Properties predicted by machine learning for possibly hypothetical materials (not simulated directly)

| crystal | theory | electron barrier [eV] |
|---|---|---|
| Cu(001) on SrF2(110) (fluorite structure) | ML-r2SCAN+rVV10 with HSE06 band edges | 3.85 |
| Zr(0001) on Li2O(110) (antifluorite structure) | ML-r2SCAN+rVV10 with HSE06 band edges | 2.45 |
| CuAu(101) on La2O3(0001) (A-type sesquioxide structure) | ML-r2SCAN+rVV10 with HSE06 band edges | 2.65 |
| RuAl(110) on WO3(010) (monoclinic tungsten trioxide structure) | ML-r2SCAN+rVV10 with HSE06 band edges | -0.08 |